Pd [C2/m, monoclinic], dilute limit of Ru doping; ML-r²SCAN+rVV10; enthalpy of solution from the pure element 0.5 eV
amorphous As10Sb8Te51Se31; ML-r²SCAN+D3 (remark: a learned potential made the glass); estimated band gap Eg excluding band-tail states 1.0 eV
amorphous Pb61Zr39 oxide; ML-r²SCAN+rVV10 (remark: a learned potential made the glass); mass density 7.1 g cm⁻³
(110) KScGeS4 surface [P2_1, monoclinic], from the bulk band edges; ML-r²SCAN+rVV10; E_vac − E_VBM 6.0 eV
junction between Cd0.3125Mg0.6875S0.5625Te0.4375 and Zn0.75Cd0.25Se0.9375Te0.0625 on Zn0.125Cd0.875Se(001); ML-HSE06 + SOC (remark: this method failed a lab check); valence band offset Ev(Cd0.3125Mg0.6875S0.5625Te0.4375) − Ev(Zn0.75Cd0.25Se0.9375Te0.0625) -0.2 eV
YNiSb (100) (F-43m)/Rh2S3 (100) (Pbcn) heterojunction; ML-r²SCAN+rVV10 with HSE06 band edges; valence band offset Ev(YNiSb) − Ev(Rh2S3) 0.5 eV
Pm-3m Ni3Si(110) on I4/mcm BaTe2(112); ML-r²SCAN+rVV10 with HSE06 band edges (remark: this method failed a lab check); electron Schottky barrier 0.7 eV
Rb3Tl2US6 [P6/mmm]; ML-r²SCAN+rVV10; shear elastic modulus 13 GPa